These calculated values have been blurred a little, so none is exact

formula & symmetry & case & functional & remark & result \\
\hline
monoclinic HfO2 & P21/c & Ta substituting for Hf adjacent to Zr occupying one Hf site & approximate HSE06 & - & binding energy (positive if they attract) (Ta_Hf(-1) + Zr_Hf(0) → Ta_Hf–Zr_Hf(-1)) 0.21 eV \\
θ-Al2O3 & - & Hf_Al-V_O pair & approximate HSE06 & - & energy gain upon Hf_Al(+1) + v_O(0) → Hf_Al–v_O(+1) 0.29 eV \\
HfZrO4 & Pc & first-neighbour pair formed by the W_Hf substitutional defect and O at an interstitial site, an ordered alloy & approximate HSE06 & - & transition level above valence band (0/-1) 3.27 eV \\
wurtzite GaN & - & Ca on Ga's site next to Mg on Ga's site & approximate HSE06 & - & distance of the -1/-2 level below the conduction band 1.82 eV \\
cubic GaAs & - & B_Ga-Si_As complex & approximate HSE06 & B_Ga–Si_As(-1) can rearrange into a lower defect & binding energy at E_F = mid-gap 0.18 eV \\
bulk hexagonal BN & - & single O atom replacing N in the first coordination shell of Si at a site normally held by B & approximate HSE06 & O_N–Si_B(-2) may not be converged & complex binding energy, O_N(-1) + Si_B(-1) → O_N–Si_B(-2) 2.22 eV \\
4H-SiC & P63mc & 1NN complex of Al at a site normally held by Si with a single Si atom replacing C & approximate HSE06 & - & ε(+1/0) − E_V 1.01 eV \\
bixbyite In2O3 & - & vacant In site adjacent to the Mg-on-In substitution & approximate HSE06 & the host may rearrange around Mg_In–v_In(+1) & transition level above valence band (+1/0) 0.83 eV \\